Formula  Method  Remark  Result
junction between MgSeTe (Te content 18.75%) and Zn0.3125Mg0.6875Se0.0625Te0.9375, strained to ZnTe (001)  ML-HSE06 + SOC  this method failed a lab check  barrier height for holes going from MgSe0.8125Te0.1875 to Zn0.3125Mg0.6875Se0.0625Te0.9375 -0.88 eV
In0.1875Al0.125Ga0.6875As/In0.5625Ga0.4375P on GaAs(110)  ML-HSE06 + SOC  this method failed a lab check  barrier height for holes going from In0.1875Al0.125Ga0.6875As to In0.5625Ga0.4375P 0.47 eV
junction between GaAs and InAsP (P content 68.75%), strained to GaAs (001)  ML-HSE06 + SOC  this method failed a lab check  barrier height for holes going from GaAs to InAs0.3125P0.6875 0.04 eV
junction between InGaAs (In content 37.5%) and InAlP (In content 81.25%), strained to InP (001)  ML-HSE06 + SOC  this method failed a lab check  barrier height for holes going from In0.375Ga0.625As to In0.8125Al0.1875P 0.53 eV
junction between Al0.9375Ga0.0625As0.5625P0.4375 and InGaP (In content 37.5%), strained to InP (001)  ML-HSE06 + SOC  this method failed a lab check  barrier height for holes going from Al0.9375Ga0.0625As0.5625P0.4375 to In0.375Ga0.625P -0.23 eV
junction between Al0.125Ga0.875As0.75Sb0.25 and In0.125Ga0.875As0.875Sb0.125, strained to GaP (001)  ML-HSE06 + SOC  this method failed a lab check  barrier height for holes going from Al0.125Ga0.875As0.75Sb0.25 to In0.125Ga0.875As0.875Sb0.125 0.07 eV
Al0.6875Ga0.3125As/In0.375Al0.375Ga0.25P on In0.375Al0.625As(001)  ML-HSE06 + SOC  this method failed a lab check  barrier height for holes going from Al0.6875Ga0.3125As to In0.375Al0.375Ga0.25P 0.22 eV
junction between InAlSb (In content 37.5%) and InGaAs (In content 81.25%), strained to InAs (110)  ML-HSE06 + SOC  this method failed a lab check  barrier height for holes going from In0.375Al0.625Sb to In0.8125Ga0.1875As 0.52 eV
junction between In0.875Al0.125As0.125P0.875 and GeSn (Sn content 9.375%), strained to InP (001)  ML-HSE06 + SOC  this method failed a lab check  barrier height for holes going from In0.875Al0.125As0.125P0.875 to Ge0.90625Sn0.09375 -1.04 eV
junction between InGaSb (In content 56.25%) and InGaAs (In content 75%), strained to AlAs0.125Sb0.875 (001)  ML-HSE06 + SOC  this method failed a lab check  barrier height for holes going from In0.5625Ga0.4375Sb to In0.75Ga0.25As 0.70 eV
junction between In0.375Al0.4375Ga0.1875As and In0.3125Ga0.6875As0.125Sb0.875, strained to InP (110)  ML-HSE06 + SOC  this method failed a lab check  barrier height for holes going from In0.375Al0.4375Ga0.1875As to In0.3125Ga0.6875As0.125Sb0.875 -1.13 eV
junction between AlAsP (P content 18.75%) and AlP, strained to Ge (110)  ML-HSE06 + SOC  this method failed a lab check  barrier height for holes going from AlAs0.8125P0.1875 to AlP 0.30 eV